Estimates from a network trained on simulations for possibly hypothetical materials (not simulated directly)

According to ML-r2SCAN+U, BaCrF5 (P212121) has a hole mass of 38 m_e.
According to ML-r2SCAN+U, Ba₂CrTeO₆ (C2/m) has a hole mass of 5.7 m_e.
At the ML-r2SCAN+rVV10 level, ZnSeCl (P1̄) shows a hole mass of 1.29 m_e.
At the ML-r2SCAN+rVV10 level, Ca₄MgBi₂As₂P₂ (P1̄) shows a hole mass of 0.57 m_e.
According to ML-r²SCAN, Mg3Sr5Ti8O24 (P4/mmm) has a hole mass of 2.20 m_e.
According to ML-r²SCAN, TlBCl₄ (Pnma) has a hole mass of 3.11 m_e.
At the ML-r2SCAN+rVV10 level, Tl2CdSnO4 (Pmn21) shows a hole mass of 0.96 m_e.
At the ML-r2SCAN+U+rVV10 level, Al₂VBr₈ (C2/c) shows a hole mass of 26.5 m_e.
At the ML-r²SCAN level, CdAlRhO4 (P4122) shows a hole mass of 4.1 m_e.
At the ML-r²SCAN level, MgV₂Rh₃Sb₃ (Cc) shows a hole mass of 2.07 m_e.
According to ML-HSE06 with spin-orbit coupling where it matters, averaged at 300 K, over all directions, Li3LaHf2Co2Bi4 (P-3m1) has a mean hole mass in HSE06 of 0.39 mₑ.
At the ML-r²SCAN level, Sr₂CeTcO₆ (P1̄) shows a hole mass of 3.9 m_e.
According to ML-r2SCAN+rVV10, C₆H₅N₃O₃ (P2₁/c) has a hole mass of 6.6 m_e.
According to ML-r²SCAN, Al₂Ge₃O₉ (P1̄) has a hole mass of 2.30 m_e.
According to ML-r²SCAN, Ba₃TlIn₆W₃N₁₅ (P1̄) has a hole mass of 3.4 m_e.
According to ML-r²SCAN, Ag2CdSnSeS3 (Cm) has a hole mass of 0.77 m_e.
According to ML-r²SCAN, ScAl₃(BO₃)₄ (R32) has a hole mass of 6.1 m_e.
At the ML-r²SCAN level, Ca2ZnGe2O7 (P2/m) shows a hole mass of 3.6 m_e.
According to ML-r²SCAN, Y₄O₄C₃ (Amm2) has a hole mass of 1.10 m_e.
At the ML-r²SCAN level, Mn3VSe4 (Cmm2) shows a hole mass of 2.57 m_e.
According to ML-r2SCAN+U, MgAu₂O₄ (I4₁/amd) has a hole mass of 2.41 m_e.
At the ML-r²SCAN level, NaTmW₂O₈ (P2/c) shows a hole mass of 3.9 m_e.
According to ML-HSE06 with spin-orbit coupling where it matters, averaged at 300 K, over all directions, YAg₃Te₃ (R3̄) has a mean hole mass in HSE06 of 0.39 mₑ.
At the ML-r²SCAN level, Sc₄SeSO₄ (P4₂/mcm) shows a hole mass of 0.65 m_e.